Estimates from a network trained on simulations for possibly hypothetical materials (not first-principles results)

We ran ML-r2SCAN+rVV10 shifted to the HSE06 gap on Ca5SiP2 (Pnma) and found that its predicted absorption onset relative to the band gap is 0.146 eV.

When magnesium cadmium sulfide (MgCd2S3) (Cmc2_1) is calculated with ML-r2SCAN shifted to the HSE06 gap, the double refraction for 589 nm light is 0.0097.

When Ba3SnO(110) (Pm-3m) on VTc(111) (Pm-3m) is calculated with ML-r2SCAN+rVV10, the contact potential difference V_CPD is -2.39 eV.

We ran ML-r2SCAN on praseodymium scandium oxide (Pr3ScO6) (Cmc2_1) and found that its effective electron mass in the c direction is 1.31 m_0.

When gallium aluminum phosphide (Ga7AlP8) (F-43m) is calculated with ML-r2SCAN+rVV10, the phonon free energy at 1000 K is -290 meV/atom.

When CoAl2S4 (Pc) is calculated with ML-r2SCAN, the phonon free energy at 50 K is 49.6 meV/atom.

When calcium cobalt ruthenium nitride (Ca10Co2Ru4N13) (P-1) is calculated with ML-r2SCAN, the minimum plasma energy ħω_p is 0.38 eV.

We ran ML-r2SCAN on Sr2Cu3AlGe4 (P-4m2) and found that its CIELAB lightness L* is 70.6.